Q: What does ML-r2SCAN+rVV10 and r2SCAN give for BeZnIn2As2S2 (R3m, No. 160)?
A: The m*_pol (electron) is 0.133 mₑ.

Task: estimate the ML-r2SCAN+rVV10 result for the (111) surface of C34H26O4 (P-1) (from the bulk band edges).
Answer: conduction band minimum below the vacuum level 3.60 eV

Q: What does ML-r2SCAN meta-GGA give for LaTiTaO6 (P42nm)?
A: The E is 195 GPa.

Task: estimate the ML-r2SCAN meta-GGA result for FrMnO4 (Pnma, No. 62).
Answer: below-gap reflectance 0.0677

Task: estimate the ML-r2SCAN meta-GGA result for ScZr6Zn2 (C2/m).
Answer: ρ 6.30 g/cm^3

Q: What does ML-r2SCAN meta-GGA give for La3Ru2RhAl3 (P-62m, No. 189)?
A: The R_min at the reflectivity dip is 52.0 %.

Task: estimate the ML-r2SCAN meta-GGA result for Cu2HfF8 (C2/m).
Answer: shear sound velocity 2.05 km s⁻¹

Q: What does ML-r2SCAN meta-GGA give for Ta4W3Pt (Pmma)?
A: The average speed of sound is 2.66 km s⁻¹.

Task: estimate the ML-r2SCAN meta-GGA result for ScNb3C3 (I4132, No. 214).
Answer: interband imaginary permittivity ε″ at 0.5 eV 60

Task: estimate the ML-r2SCAN+rVV10 result for P42/mnm GeO2(100) on Pm-3m ScF3(110).
Answer: shortest interatomic distance across the interface 1.85 Å

Task: estimate the ML-r2SCAN meta-GGA result for nickel-titanium-zirconium-tantalum glass (49 at.% Ni, 31 at.% Ti, 11 at.% Zr and 9 at.% Ta) (remark: a learned potential made the glass).
Answer: mean coordination 12.3

Q: What does ML-r2SCAN+rVV10 with HSE06 band edges give for Pm-3m CsCl(110) on R-3m RbLuO2(0001)?
A: The conduction-band offset (film minus the substrate) is -2.05 eV.

Task: estimate the ML-r2SCAN meta-GGA result for Ba7V2Bi2 (Cmmm).
Answer: spin polarization P of the electric current 4 %

Q: What does ML-r2SCAN with HSE06 band edges give for a Zn-on-Sr antisite in Sr3Zn3Te2O12 (Ia-3d, No. 230) (remark: further charges may be stable)?
A: The donor level (1+/0) below Ec is 3.31 eV.

Task: estimate the ML-r2SCAN+U result for FeIr(AlO3)2 (R-3, No. 148).
Answer: magnetization 0.003 T

Task: estimate the ML-r2SCAN meta-GGA result for Hf4AuBi (C2/m, No. 12).
Answer: position of the lowest plasmon resonance 15.7 eV

Q: What does ML-r2SCAN meta-GGA give for SiRuPd2 (P4/mmm, No. 123)?
A: The interband imaginary permittivity ε″ at 1.5 eV is 30.0.

Task: estimate the ML-r2SCAN meta-GGA result for Eu2Ga3FeSi3Au (P4/mmm, No. 123).
Answer: F_vib including zero-point energy at 200 K 5.5 meV atom⁻¹

Q: What does ML-r2SCAN+SOC give for Cd4Bi3Sb3I2 (C2/c, No. 15)?
A: The VB spin splitting is 0.00 meV.

Task: estimate the ML-r2SCAN+U shifted to the HSE06 gap result for MnFeF5 (C2/c, No. 15).
Answer: optical birefringence (λ → ∞) 0.098

Q: What does ML-r2SCAN meta-GGA give for Al2CrP (P21/m)?
A: The predicted band gap with SOC is 0.00 eV.

Task: estimate the ML-r2SCAN meta-GGA result for PaIn6Si2 (P4/mmm).
Answer: ρ 7.51 g/cm^3

Task: estimate the ML-r2SCAN meta-GGA result for Ba2AuAl2 (Amm2, No. 38).
Answer: bare intraband plasma frequency ħω_p 2.71 eV

Q: What does ML-r2SCAN meta-GGA give for V4Cr3Pt (P4/mmm, No. 123)?
A: The position of the lowest plasmon resonance is 11.7 eV.